Surrogate-model predictions

{"compound": "hafnon (hafnium silicate)", "system": "Ge_Hf–Y_Si center", "method": "estimated HSE06", "binding energy E_b for Fermi energy at mid-gap (energy released on pairing) [eV]": 0.83}
{"compound": "gallium nitride", "system": "C_Ga–Mo_Ga center", "method": "ML-estimated HSE06", "binding energy E_b for Fermi energy at mid-gap (energy released on pairing) [eV]": 0.33}
{"compound": "3C-silicon carbide", "space_group": "#216", "system": "Pt_C–Ta_C center", "method": "ML-predicted HSE06", "binding energy E_b for Fermi energy at the valence band edge (energy released on pairing) [eV]": -0.73}
{"compound": "bixbyite indium oxide", "system": "Ag_In–Mn_i center", "method": "ML-estimated HSE06", "binding energy E_b for neutral defects (energy released on pairing) [eV]": 4.31}
{"compound": "α-Al2O3", "space_group": "R-3c", "system": "Cl on O's site next to Mo on Al's site", "method": "surrogate HSE06", "binding energy E_b for (Cl_O–Mo_Al)[2−] formed from Cl_O[−] + Mo_Al[−] (energy released on pairing) [eV]": 2.14}
{"compound": "wurtzite ZnO", "space_group": "P63mc", "system": "Al on Zn's site next to Cd on Zn's site", "method": "ML-HSE06", "binding energy E_b for Fermi energy at the valence band edge (energy released on pairing) [eV]": -0.21}
{"compound": "low quartz (silica)", "system": "Nb_Si–F_i center", "method": "surrogate HSE06", "binding energy E_b for (Nb_Si–F_i)[+] formed from Nb_Si[+] + F_i[0] (energy released on pairing) [eV]": 0.61}
{"compound": "zinc selenide", "system": "Be_Zn–Si_Zn center", "method": "estimated HSE06", "binding energy E_b for (Be_Zn–Si_Zn)[2+] formed from Be_Zn[0] + Si_Zn[2+] (energy released on pairing) [eV]": 0.1}
{"compound": "hexagonal lanthanum oxide", "space_group": "#164", "system": "B_La–O_i center", "method": "ML-estimated HSE06", "binding energy E_b for neutral defects (energy released on pairing) [eV]": 0.09}
{"compound": "diamond-cubic Ge", "space_group": "Fd-3m", "system": "Si on Ge's site next to Te on Ge's site", "method": "surrogate HSE06", "binding energy E_b for (Si_Ge–Te_Ge)[2+] formed from Si_Ge[0] + Te_Ge[2+] (energy released on pairing) [eV]": -0.08}
{"compound": "sinoite (disilicon dinitride oxide)", "system": "Te_N–Y_Si center", "method": "ML-HSE06", "binding energy E_b for (Te_N–Y_Si)[0] formed from Te_N[+] + Y_Si[−] (energy released on pairing) [eV]": 1.43}
{"compound": "o-hafnium oxide", "space_group": "#29", "system": "Al_Hf–Na_Hf center", "method": "surrogate HSE06", "binding energy E_b for (Al_Hf–Na_Hf)[−] formed from Al_Hf[0] + Na_Hf[−] (energy released on pairing) [eV]": 1.31}